| Crystal | Space group | Case | Functional | Remark | Result |
|---|---|---|---|---|---|
| Sc8IrGa3 | P6_3mc, no. 186 | - | ML-r2SCAN meta-GGA | - | plasma frequency ωp 0.52 eV |
| AgCu2ZnO2(SeO4)2 | P1 | - | ML-r2SCAN meta-GGA | - | effective hole mass 5.1 m0 |
| Pr2HoTaAs4 | C2/c | (20-1) surface | ML-RPBE | - | Ead of N using RPBE 0.33 eV |
| I4/mcm KInTe2(110) on R-3m NaInS2(10-14) | - | - | ML-r²SCAN+rVV10 with HSE06 band edges | - | VBO (KInTe2 − NaInS2) 1.51 eV |
| MgCo6As3P | P-6m2, no. 187 | - | ML-GGA-PBEsol | - | formation energy from the elements -0.49 eV/atom |
| Zr2Mn3NbMo6 | Imm2, no. 44 | - | ML-r2SCAN meta-GGA | - | predicted band gap 0.00 eV |
| amorphous Ti63Nb23Bi14 oxide | - | - | ML-r2SCAN meta-GGA | a learned potential made the glass | εs 30.9 |
| Sr6La3Zn7Pt2Rh3 | C2/m, no. 12 | - | ML-r2SCAN meta-GGA | - | modulus of rigidity (G) 18.2 GPa |